Estimates, from a fitted model

# ML-estimated bulk modulus B [GPa]; ML-estimated linear thermal expansion coefficient [10⁻⁶ K⁻¹]; ML-estimated highest Γ-point phonon frequency [cm⁻¹]
NaCa4Ga3N6, 106 11.1 720
InDyS, 67 14.8 257
V2Cs2O7, 23.0 25.5 972
RbOBr (space group Pmmn, orthorhombic), 15.2 44.6 624
Pd(CP)2, 47.5 12.6 1741
LuBiO3 (space group R-3c), 85 9.5 614
Cr2TmSi2C, 155 10.3 613
TlAs, 49.3 7.9 175
Ti0.52Fe1.48H1.7, 161 13.0 1178
Si0.81Al0.19O1.984H0.019, 70 6.0 1270
GaCr4NaS8, 82 10.5 417
Al2GePd2S9, 28.3 9.9 492
Cd0.27Ni0.73S, 97 11.8 367
Sn0.75Mn0.25Te2, 32.5 16.1 176
Si4C5, 233 2.5 948
Zn0.59Mn0.41Se, 55 7.7 230
Ni0.63Rh1.37, 240 10.0 243
HgH2, 14.6 30.5 1646
RuIr4, 338 6.4 199
NH4P4Se6Br, 14.9 24.0 2026
Pd0.63In0.37, 139 15.7 201
FeI2O6, 41.5 17.0 862
Ba0.97Sr0.03LiF3, 75 27.3 393
RbSrF3, 42.7 22.0 324
YbCu3Pb2O7, 82 11.5 638
SnNi2Gd, 104 14.1 215
Co5BaSe6S20, 25.3 17.2 459
Hf0.08Zr0.92SiS, 140 9.5 360
F, 4.01 44.1 1108
HoB2Au3, 152 11.5 566
TmO, 152 11.9 348
YCsO2 (space group R-3m, rhombohedral), 85 12.9 471